Q: What does ML-r²SCAN give for non-crystalline 66.3SiO2·16.6Y2O3·6.1Ta2O5·11TiO2 (remark: a learned potential made the glass)?
A: The formation energy is -3.2 eV atom⁻¹.

Task: estimate the ML-r²SCAN result for non-crystalline 50.6SiO2·20.5Al2O3·28.9SrO (remark: a learned potential made the glass).
Answer: formation energy -3.1 eV atom⁻¹

Q: What does ML-r²SCAN+D3 give for non-crystalline Ge22Si18S60 (remark: a learned potential made the glass)?
A: The formation energy is -0.4 eV atom⁻¹.

Q: What does ML-r²SCAN give for non-crystalline Te0.67Ta0.26Al0.07O1.524N0.381 (remark: a learned potential made the glass)?
A: The formation energy is -1.7 eV atom⁻¹.